Neural-network predictions (not first-principles results)

Calculations on CsV<sub>3</sub>O<sub>12</sub>Pu<sub>2</sub> (P6<sub>3</sub>) with ML-DFT (r2SCAN) yield an electron effective mass m* of 18.7 m_e.
With ML-r²SCAN, quasi-harmonic to first order, we obtain for K2Al2O(OH)6 (Aea2) a mean linear thermal expansion coefficient at room temperature from r2SCAN of 24.8 ppm/°C.